Predictions of a model fitted to DFT (not simulated directly)

Within ML-HSE06, a Si substitutional on Al in ordered In$_{0.25}$Al$_{0.75}$P in No. 215 (remark: further charges may be stable) is found to have an E(+/0) - E$_{VBM}$ of 2.35 eV.